CaY4O7 (space group C2/c) / ML-r²SCAN, quasi-harmonic to first order / r2SCAN-calculated average linear thermal expansivity at T = 300 K: 6 ppm/K
glassy Ga–Ti–O (19.4 at.% Ga, 17.2 at.% Ti and 63.4 at.% O) / ML-r2SCAN (remark: a learned potential made the glass) / estimated band gap including tail states: 3.1 eV
film of orthorhombic Rb2PtS2(001) on cubic Ge(111), coincidence cell 2 / ML-r²SCAN+rVV10 (remark: this method failed a lab check) / interface separation energy: 0.5 J/m^2
Y2ScIn7SiPd4 (space group C2/c) / ML-r2SCAN / E_form: -0.6 eV per atom
C30F22Br8O2 (space group Pnnm) / ML-r²SCAN+rVV10 / electron band mass: 4 m0
Na3NbO4 (space group C2/m) / ML-r²SCAN and HSE06 / high-frequency dielectric constant: 3.2
RuGe7Si16S48 (space group C2), (100) face / ML-r2SCAN / surface energy: 0.3 J/m^2
orthorhombic K2PtS2(011)/orthorhombic Ta3N5(001) interface / ML-r²SCAN+rVV10 with HSE06 band edges / barrier height for holes going from K2PtS2 to Ta3N5: 0.1 eV
YAgGe2 (space group P21/m), (100) face / ML-RPBE / hydrogen adsorption energy calculated with the RPBE functional: 0.1 eV
La4AsTe3 (space group Pm-3m) / ML-r²SCAN+rVV10 / estimated VBM–CBM gap: 0.0 eV
AlB3 (space group R-3m) / ML-r2SCAN / bulk resistivity at room temperature: 17 uOhm cm
NaMgP (space group F-43m), temperature: 300 / ML-r2SCAN / κL (avg., isotopically pure, 300 K, r2SCAN-BTE): 8 W m-1 K-1